| compound | space group | case | theory | remark | result |
|---|---|---|---|---|---|
| Hf2Au on CdSe(0001) | - | - | ML-r2SCAN meta-GGA | - | interface energy E_int -0.14 J/m2 |
| ZnAl2TeSe6 | C2/c | - | ML-r2SCAN meta-GGA | without LO-TO splitting | top zone-centre optical mode 376 cm^-1 |
| 6H-SiC (0001) with a Rh₂Sn overlayer | - | - | ML-r2SCAN with HSE06 band edges | this method failed a lab check | n-SBH 1.19 eV |
| CsHfReTe₃V | P2₁/m | - | ML-r2SCAN meta-GGA | - | elastic shear modulus 16.0 GPa |
| RhAgSb | P4/nmm | (001) surface | ML-RPBE | - | N adsorption energy (RPBE) 2.32 eV |
| a-TaGeAlOx (Ta:Ge:Al = 82:10:8) | - | - | ML-r2SCAN+rVV10 | a learned potential made the glass | formation energy E_f -2.92 eV/atom |
| HfPt₃ | Pmmn | (001) face | ML-r2SCAN meta-GGA | - | WF 5.06 eV |
| O₄SiZn₂-II | - | Ga substitutional on Si, under the most favorable growth conditions for the defect | ML-r2SCAN with HSE06 band edges | further charges may be stable | defect formation energy at mid-gap 1.59 eV |
| P-4m2 Si3Ge(112) [diamond structure (110)] on I-4 ZnIn2Te4(100) | - | - | ML-r2SCAN+rVV10 with HSE06 band edges | - | valence band discontinuity ΔEv (positive if higher in Si₃Ge) 0.37 eV |
| Al₁₅Mo₁₂Pd₁₈Si | Pmmm | - | ML-r2SCAN meta-GGA | - | elastic shear modulus 86 GPa |
| a-Ta₀.₅₄Bi₀.₃₆Ti₀.₁Ox | - | - | ML-r2SCAN meta-GGA | a learned potential made the glass | low-frequency dielectric constant 24.4 |
| AcIN₂Pu | P2₁/m | N vacancy | ML-DD-RSH-CAM | further charges may be stable | (+/0) level relative to the valence band maximum 1.64 eV |